According to ML-DFT-HSE06, K3BAs2 [Aea2] has a predicted band gap of 2.2 eV.
According to ML-DFT-HSE06, Cl6CoTh [P2/c, #13] has a predicted band gap of 4.3 eV.
According to ML-DFT-HSE06, LaRuZn2 [Cmcm] has a predicted band gap of 0.0 eV.
At the ML-DFT-HSE06 level, CaCdCl6Mg [P-31c, #163] shows a predicted band gap of 5.8 eV.
According to ML-HSEsol, Ca2Fe3O6 [I-43m] has a predicted band gap of 1.9 eV.
According to ML-DFT-HSE06, C8H5BrCl3N3 [P2_1/m, #11] has a predicted band gap of 4.2 eV.
According to ML-DFT-HSE06, CCa2I2N2 [C2/m, #12] has a predicted band gap of 4.9 eV.
At the ML-DFT-HSE06 level, Li2CrO2F [P-3m1] shows a predicted band gap of 5.1 eV.